Estimates for ideal, clean interfaces

At the estimated r2SCAN+rVV10 level, 4H-CdBr2(0001) [4H polytype]/trigonal Hf2N2S(0001) shows an ideal work of separation of 0.24 J/m².

According to estimated r2SCAN+rVV10, D03 Fe3Si(111)/rhombohedral NiCl2(0001) (remark: this method failed a lab check: work of separation) has an ideal work of separation of 0.34 J/m².

At the estimated r2SCAN+rVV10 level, hexagonal Tm(10-10)/C49 ZrSi2(010) shows an ideal work of separation of 3.6 J/m².

At the estimated r2SCAN+rVV10 level, P63/mmc Nd(0001) on P6/mmm ThNi2(10-10) shows an ideal work of separation of 3.33 J/m².

According to estimated r2SCAN+rVV10, Ag(111)/TaSi2(11−21) (remark: this method has passed no lab check, and failed one on pairs that react) has an ideal work of separation of 2.22 J/m².

According to estimated r2SCAN+rVV10, tetragonal TaO2(100)/orthorhombic BaBr2(001) (remark: this method failed a lab check: work of separation) has an ideal work of separation of 0.59 J/m².

According to estimated r2SCAN+rVV10, monoclinic Pt3Si(11-1)/cubic ZrIr3(100) has an ideal work of separation of 4.54 J/m².

At the estimated r2SCAN+rVV10 level, cubic ZrB12(110)/cubic CdS(110) (remark: this method failed a lab check: work of separation) shows an ideal work of separation of 1.64 J/m².

According to estimated r2SCAN+rVV10, orthorhombic NiSi(111)/B1 NaI(110) (remark: this method failed a lab check: work of separation) has an ideal work of separation of 0.62 J/m².

According to estimated r2SCAN+rVV10, Pnma Pt3Ge2(100) on P63/mmc Zn(0001) has an ideal work of separation of 2.68 J/m².

At the estimated r2SCAN+rVV10 level, I-42d AgGaSe2(101) on Pbcn Rh2S3(100) shows an ideal work of separation of 0.64 J/m².

At the estimated r2SCAN+rVV10 level, P63/mmc MnAs(10-11) on P6/mmm ScB2(11-20) shows an ideal work of separation of 2.69 J/m².

According to estimated r2SCAN+rVV10, Fd-3m YIr2(100) on I4/mmm TiGa3(112) has an ideal work of separation of 3.75 J/m².

At the estimated r2SCAN+rVV10 level, orthorhombic BaSiN2(010)/Th3P4-type Th3Sb4(110) shows an ideal work of separation of 0.52 J/m².

According to estimated r2SCAN+rVV10, hexagonal WC(11-20)/orthorhombic LaGaO3(001) (remark: this method failed a lab check: work of separation) has an ideal work of separation of 2.01 J/m².

At the estimated r2SCAN+rVV10 level, orthorhombic Cu2SnTe3(101)/cubic ZrO2(111) (remark: this method failed a lab check: work of separation) shows an ideal work of separation of 0.52 J/m².

According to estimated r2SCAN+rVV10, cubic CoAl(110)/rhombohedral KErTe2(0001) (remark: this method failed a lab check: work of separation) has an ideal work of separation of 0.32 J/m².

At the estimated r2SCAN+rVV10 level, cubic TiN(100)/orthorhombic CaCl2(100) (remark: this method failed a lab check: work of separation) shows an ideal work of separation of 0.32 J/m².

At the estimated r2SCAN+rVV10 level, Pm-3m HfRu(100) on I41/amd Sn(101) shows an ideal work of separation of 3.69 J/m².

At the estimated r2SCAN+rVV10 level, cubic HfN(100)/fcc Rh(110) shows an ideal work of separation of 3.74 J/m².

At the estimated r2SCAN+rVV10 level, AlB2-type YbSi2(11-20)/hexagonal YCu5(11-21) shows an ideal work of separation of 2.45 J/m².

According to estimated r2SCAN+rVV10, orthorhombic AlGaN2(010) [wurtzite (10-10)]/6H SiC(0001)B has an ideal work of separation of 2.98 J/m².

According to estimated r2SCAN+rVV10, Pmmn Cu3Sn(100) on Fm-3m Ir(111) has an ideal work of separation of 4.09 J/m².

At the estimated r2SCAN+rVV10 level, NaTl-type LiGa(110)/cubic SrN2O6(110) (remark: this method failed a lab check: work of separation) shows an ideal work of separation of 1 J/m².

According to estimated r2SCAN+rVV10, CuAu(101) on Sn-ended Zr2SnC(0001) (211 MAX structure) (remark: this method has passed no lab check, and failed one on pairs that react) has an ideal work of separation of 2.25 J/m².

According to estimated r2SCAN+rVV10, orthorhombic TiGe2(010)/γ′-Cu3Al(001) has an ideal work of separation of 2.27 J/m².

According to estimated r2SCAN+rVV10, rhombohedral RbSmO2(0001)/tetragonal RbN3(100) has an ideal work of separation of 0.35 J/m².

According to estimated r2SCAN+rVV10, β′-NbRu(101)/cubic CdS(100) (remark: this method failed a lab check: work of separation) has an ideal work of separation of 2.34 J/m².

At the estimated r2SCAN+rVV10 level, α-CdP2(100)/orthorhombic BiVO4(010) shows an ideal work of separation of 0.77 J/m².

At the estimated r2SCAN+rVV10 level, anti-ThCr2Si2-type La2BiO2(103)/hexagonal Hf(10-11) shows an ideal work of separation of 2.28 J/m².

At the estimated r2SCAN+rVV10 level, cubic TiN(100)/tetragonal SnF4(001) (remark: this method failed a lab check: work of separation) shows an ideal work of separation of 1.14 J/m².

At the estimated r2SCAN+rVV10 level, hexagonal La(0001)/hexagonal Hf5Si3(0001) shows an ideal work of separation of 2.65 J/m².